Calculated results with some random noise added

According to approximate HSE06, the Be_Al-V_Al pair in zinc-blende AlAs (remark: the host may rearrange around Be_Al–v_Al(0); Be_Al–v_Al can rearrange into a lower defect) has a ε(0/-2) referenced to the valence band edge of 0.69 eV.
According to approximate HSE06, substitutional Zn on the Cu sublattice next to a H_i interstitial in Cu2O [Pn-3m] has a E(+1/0) − E_VBM of 0.73 eV.
At the approximate HSE06 level, a nearest-neighbor pair of a vacant C site and a P_C substitution in 4H-SiC shows a transition level above valence band (+2/+1) of 0.9 eV.
According to approximate HSE06, the Si_C-Sn_C pair in diamond has a transition level above valence band (+2/+1) of 1.09 eV.